## Cu alloyed with F (T = 400 K)
ML-DFT-r2SCAN results
free energy of solute segregation to grain boundaries: -1.01 eV

## Rh alloyed with Ti (T = 550 K)
ML-DFT-r2SCAN results
free energy of solute segregation to grain boundaries: -0.16 eV

## Rh alloyed with Pt (T = 800 K)
ML-DFT-r2SCAN results
free energy of solute segregation to grain boundaries: -0.22 eV

## Pt alloyed with Os (T = 550 K)
ML-DFT-r2SCAN results
free energy of solute segregation to grain boundaries: 0.01 eV

## Mg in Ta at 700 K
ML-DFT-r2SCAN results
free energy of solute segregation to grain boundaries: -0.64 eV

## S in Cu at 600 K
ML-DFT-r2SCAN results
free energy of solute segregation to grain boundaries: -0.98 eV

## Au alloyed with As (T = 550 K)
ML-DFT-r2SCAN results
free energy of solute segregation to grain boundaries: -0.39 eV

## gallium in hexagonal close-packed cobalt at 550 K
ML-DFT-r2SCAN results
free energy of solute segregation to grain boundaries: -0.17 eV

## Pt alloyed with Fe (T = 750 K)
ML-DFT-r2SCAN results
free energy of solute segregation to grain boundaries: 0.09 eV

## Ir alloyed with P (T = 600 K)
ML-DFT-r2SCAN results
free energy of solute segregation to grain boundaries: -1.78 eV

## Pt alloyed with Pb (T = 550 K)
ML-DFT-r2SCAN results
free energy of solute segregation to grain boundaries: -0.59 eV

## Mg in Ta at 650 K
ML-DFT-r2SCAN results
free energy of solute segregation to grain boundaries: -0.64 eV

## Se in Ni at 550 K
ML-DFT-r2SCAN results
free energy of solute segregation to grain boundaries: -0.92 eV

## Sn in Au at 550 K
ML-DFT-r2SCAN results
free energy of solute segregation to grain boundaries: -0.34 eV

## In in Ni at 900 K
ML-DFT-r2SCAN results
free energy of solute segregation to grain boundaries: -0.72 eV

## Ti alloyed with Sr (T = 550 K)
ML-DFT-r2SCAN results
free energy of solute segregation to grain boundaries: -0.49 eV